Estimates for ideal, clean interfaces

Formula  Theory  Remark  Work of separation [J/m²]
hexagonal Mg(10$\bar{1}$0)/rhombohedral Ba$_{3}$Nb$_{2}$O$_{8}$(01$\bar{1}$2)  ML-r²SCAN+rVV10  this method failed a lab check: work of separation  0.68
β-Mo$_{2}$N(101)/rhombohedral NiS(10$\bar{1}$1)  ML-r²SCAN+rVV10  -  3.92
hexagonal La(0001)/tetragonal MoSi$_{2}$(110)  ML-r²SCAN+rVV10  -  2.85
orthorhombic Rh$_{2}$S$_{3}$(100)/cubic ZnSe$_{2}$(100)  ML-r²SCAN+rVV10  -  1.07
orthorhombic LaRh(010)/orthorhombic Rb$_{2}$Se$_{3}$(110)  ML-r²SCAN+rVV10  this method failed a lab check: work of separation  1.7
P4/nmm BaHBr(001) on Pnma SrCO3(101)  ML-r²SCAN+rVV10  -  0.31
P-3m1 Co2AlSi2(11-20) on Pnma SrSnO3(001)  ML-r²SCAN+rVV10  this method failed a lab check: work of separation  1.88
trigonal Ti$_{2}$O(10$\bar{1}$0)/orthorhombic RbO(011)  ML-r²SCAN+rVV10  this method failed a lab check: work of separation  0.54
orthorhombic IrGe(011)/tetragonal Nb$_{4}$N$_{5}$(100)  ML-r²SCAN+rVV10  -  1.94
α-Th(110)/rhombohedral CdCN$_{2}$(01$\bar{1}$2)  ML-r²SCAN+rVV10  this method failed a lab check: work of separation  1.54
C40 TaGe$_{2}$(10$\bar{1}$0)/tetragonal La$_{2}$O$_{2}$Te(102)  ML-r²SCAN+rVV10  this method failed a lab check: work of separation  1.33
monoclinic TaAs$_{2}$(20$\bar{1}$)/cubic Ca(111)  ML-r²SCAN+rVV10  -  2.39
orthorhombic InI(010)/cubic GaN(110)  ML-r²SCAN+rVV10  -  0.82
α-Ta(110)/body-centered tetragonal In(110)  ML-r²SCAN+rVV10  -  2.72
cubic Pd$_{3}$Sn(111)/antifluorite Na$_{2}$O(110)  ML-r²SCAN+rVV10  this method failed a lab check: work of separation  1.06
monoclinic Ir$_{4}$Si$_{5}$(001)/monoclinic CoGe(001)  ML-r²SCAN+rVV10  -  3.89
tetragonal Zr$_{9}$S$_{2}$(101)/cubic Sr$_{3}$SnO(100)  ML-r²SCAN+rVV10  -  1.91
hexagonal ZrNi$_{3}$(10$\bar{1}$0)/orthorhombic MgGeN$_{2}$(100)  ML-r²SCAN+rVV10  this method failed a lab check: work of separation  2.98
hexagonal NbSe$_{2}$(0001)/D03 Fe$_{3}$Al(110)  ML-r²SCAN+rVV10  -  1.85
cubic ScPdSb(110)/tetragonal SnO$_{2}$(110)  ML-r²SCAN+rVV10  -  1.66
R-3 BiI3(0001) on P-3m1 SnS2(0001)  ML-r²SCAN+rVV10  -  0.19
tetragonal NiSi$_{3}$P$_{4}$(102)/rhombohedral PrAlO$_{3}$(10$\bar{1}$4)  ML-r²SCAN+rVV10  -  1.04
P4/mmm TiAl(101) on Fm-3m ZrO2(111)  ML-r²SCAN+rVV10  this method failed a lab check: work of separation  1.83
rhombohedral PdCoO$_{2}$(0001)/cubic NaBr(100)  ML-r²SCAN+rVV10  this method failed a lab check: work of separation  1.13
trigonal SiTe$_{2}$(0001)/rhombohedral Sb$_{2}$Te$_{3}$(0001)  ML-r²SCAN+rVV10  this method failed a lab check: work of separation  0.25
Zr(0001) on WC-ended W2C(110) (ζ-Fe2N structure)  ML-r²SCAN+rVV10  this method has passed no lab check, and failed one on pairs that react  5.21
cubic LaZn(111)/L12 VIr$_{3}$(111)  ML-r²SCAN+rVV10  -  3.46
face-centered cubic Ag(100)/hexagonal LaCu$_{2}$(0001)  ML-r²SCAN+rVV10  -  2.19
cubic Si(110)/orthorhombic ZrGeTe$_{4}$(010)  ML-r²SCAN+rVV10  -  0.8
cubic TiRu(110)/tetragonal BaNb$_{7}$O$_{9}$(001)  ML-r²SCAN+rVV10  -  2.22
cubic LaNi$_{2}$(111)/cementite-type Cr$_{3}$C(010)  ML-r²SCAN+rVV10  -  3.57
monoclinic TiS$_{3}$(001)/λ-LaBO$_{3}$(101)  ML-r²SCAN+rVV10  -  0.38